ML-r2SCAN+rVV10 gives MnO2 (Pa-3) a r2SCAN-BTE orientationally averaged lattice thermal conductivity at 300 K in the isotopically pure limit of 42 W/m-K.

ML-r2SCAN gives Pt3NiO8 (R-3m) a r2SCAN-BTE orientationally averaged lattice thermal conductivity at 300 K in the isotopically pure limit of 95 W/m-K.

ML-r2SCAN+rVV10 predicts that GaCr3S6 (I41/amd) (at 300 K) has a phonon thermal conductivity of the isotopically pure crystal of 15.9 W/m-K.

ML-r2SCAN predicts that TaO5P (P2_12_12_1) (at 300 K) has a phonon thermal conductivity of the isotopically pure crystal of 3.8 W/m-K.

ML-r2SCAN+rVV10 predicts that CuVS3 (Cmcm) (at 300 K) has a phonon thermal conductivity of the isotopically pure crystal of 7.8 W/m-K.

ML-r2SCAN predicts that LaAgS2O8 (P-3m1) (at 300 K) has a phonon thermal conductivity of the isotopically pure crystal of 0.84 W/m-K.

ML-r2SCAN+rVV10 predicts that Y2SrS4 (Pnma) has a r2SCAN-BTE orientationally averaged lattice thermal conductivity at 300 K in the isotopically pure limit of 2.76 W/m-K.

ML-r2SCAN predicts that Zn7GeN6 (C222) (temperature: 300) has a r2SCAN-BTE orientationally averaged lattice thermal conductivity at 300 K in the isotopically pure limit of 4.7 W/m-K.

ML-r2SCAN predicts that MgK2SiTe4 (I-42m) (temperature: 300) has a r2SCAN-BTE orientationally averaged lattice thermal conductivity at 300 K in the isotopically pure limit of 1.23 W/m-K.

ML-r2SCAN predicts that Sn3Ca2RaTe3O18 (P312) (temperature: 300) has a r2SCAN-BTE orientationally averaged lattice thermal conductivity at 300 K in the isotopically pure limit of 5.7 W/m-K.

ML-r2SCAN+rVV10 predicts that ZnSr2Sb2 (Ibam) has a r2SCAN-BTE orientationally averaged lattice thermal conductivity at 300 K in the isotopically pure limit of 1.91 W/m-K.

ML-r2SCAN gives Rb2NaScSb2 (Ibam) a r2SCAN-BTE orientationally averaged lattice thermal conductivity at 300 K in the isotopically pure limit of 1.31 W/m-K.